Surrogate-model predictions

crystal; method; remark; interfacial work of separation [J/m²]
P2/c InNbO4(110) on Ia-3 Dy2O3(110); ML-estimated r2SCAN+rVV10; -; 2.8
fcc Ac(111) on top of tetragonal PbTiO3(100); ML-estimated r2SCAN+rVV10; this method failed a lab check: work of separation; 2.2
CsCl-type ThTe(110) on top of rhombohedral TlBiS2(10-11); ML-estimated r2SCAN+rVV10; this method failed a lab check: work of separation; 1.3
trigonal Ta2C(0001) on top of trigonal MgAl2C2(0001); ML-estimated r2SCAN+rVV10; this method failed a lab check: work of separation; 2.8
P42/mnm V8N(110) on Pnma YF3(010); ML-estimated r2SCAN+rVV10; this method failed a lab check: work of separation; 1
Fm-3m Co2MnSi(110) on Pm-3m ScPt(110); ML-estimated r2SCAN+rVV10; -; 3.3
hexagonal Co(0001) on top of rhombohedral Ti8C5(0001); ML-estimated r2SCAN+rVV10; -; 4.9
cubic SrMg(100) on top of rock-salt TbAs(100); ML-estimated r2SCAN+rVV10; -; 1.6
Sc(0001)/BeAl2O4(100); ML-estimated r2SCAN+rVV10; this method failed a lab check: a work of adhesion's change between two substrates; 2.6
AlB2-type YSi2(10-10) on top of B2 HoRh(100); ML-estimated r2SCAN+rVV10; -; 4
R-3m Bi4Se3(0001) on Pm-3m CoAl(110); ML-estimated r2SCAN+rVV10; -; 1.3
tetragonal AgAuF4(110) on top of cubic RbF(100); ML-estimated r2SCAN+rVV10; -; 0.5
CsCl-type TbZn(110) on top of hexagonal Ho(0001); ML-estimated r2SCAN+rVV10; -; 2.4
cubic SrPd2(110) on top of C15 ZrW2(110); ML-estimated r2SCAN+rVV10; -; 4.1
Cmcm Nb2B3(010) on Pm-3m RbHgF3(110); ML-estimated r2SCAN+rVV10; this method failed a lab check: work of separation; 3.1
hexagonal Zr5Al3C(10-10) on top of perovskite PrScO3(100); ML-estimated r2SCAN+rVV10; this method failed a lab check: work of separation; 2
cubic CoSi2(111) on top of tetragonal Nb3B2(100); ML-estimated r2SCAN+rVV10; -; 3.8
cubic Nb3Sn(111) on top of cubic YH2(111); ML-estimated r2SCAN+rVV10; -; 2.1
P63/mmc Zn(10-10) on I4/mmm ZrH2(112); ML-estimated r2SCAN+rVV10; -; 2.2
Amm2 BaTiO3(100) on P63/mmc Al5C3N(0001); ML-estimated r2SCAN+rVV10; -; 1.8
hexagonal Pd2Si(10-10) on top of monoclinic Ir4Si5(100); ML-estimated r2SCAN+rVV10; -; 3.5
α-Ti3SiC2(10-12) on top of tetragonal MoSi2(001); ML-estimated r2SCAN+rVV10; -; 3.5
Pm-3m VIr3(110) on I4/mmm In(001); ML-estimated r2SCAN+rVV10; -; 3.5
P-6m2 MoC(11-20) on Cmcm DyCl3(010); ML-estimated r2SCAN+rVV10; this method failed a lab check: work of separation; 0.7
fcc Ni(111) on top of cubic Ca(100); ML-estimated r2SCAN+rVV10; -; 2.6
tetragonal YB4(100) on top of zircon-type YVO4(100); ML-estimated r2SCAN+rVV10; this method failed a lab check: work of separation; 1.6
P4/nmm TaMoN(001) on Fm-3m Pb(111); ML-estimated r2SCAN+rVV10; -; 1.1
hexagonal NbSe2(0001) on top of tetragonal CoSn2(101); ML-estimated r2SCAN+rVV10; -; 0.8
cubic LaMg(100) on top of D022 NbGa3(001); ML-estimated r2SCAN+rVV10; -; 2.7
cubic PbS(111) on top of hexagonal ZnS(0001)A; ML-estimated r2SCAN+rVV10; -; 0.4
hexagonal Mg(0001) on top of tetragonal RbN3(100); ML-estimated r2SCAN+rVV10; this method failed a lab check: work of separation; 0.4
hexagonal PtSn(10-10) on top of rhombohedral Ni3C(01-12); ML-estimated r2SCAN+rVV10; -; 3